Neural-network predictions.

Calculations on H4Si3O4 (P2_1/c) with ML-r²SCANh yield a high-frequency dielectric constant of 2.32. Calculations on a Ca(001)/LaScO3(001) stack with ML-r²SCAN+rVV10 with HSE06 band edges yield a Schottky barrier Φ_n of 1.25 eV. With ML-DFT-r2SCAN, we obtain for an amorphous SiO2/HfO2 stack with an oxide layer whose cations are 75% tantalum and 25% praseodymium (remark: a learned potential made the glass; this method failed a lab check; the HfO2 is largely crystalline) a V_t shift of -0.241 V. With ML-HSE06 on a learned potential's paths, we obtain for vacancy-mediated O self-diffusion in Sr4Zr3GeO12 (I4mm) (ion charge: -2, path: the easiest) an activation energy for migration of 0.56 eV. With ML-DFT-r2SCAN, we obtain for LaMn2Si2C (111) (P4/mmm) a WF of 3.73 eV. With ML-r²SCAN+rVV10, we obtain for Ta2WFe (103) (P4/mmm) a surface energy of 3.29 J/m^2. With ML-r²SCAN+rVV10, we obtain for CdAlAsSe (R3m) (at 300 K) a monoisotopic lattice thermal conductivity of 11.0 W/m-K. Calculations on ZnAsP (R3) (temperature: 300) with ML-r²SCAN+rVV10 yield a Tr(κ_L)/3 of the isotopically pure material at 300 K (BTE, r2SCAN functional) of 9.0 W/m-K.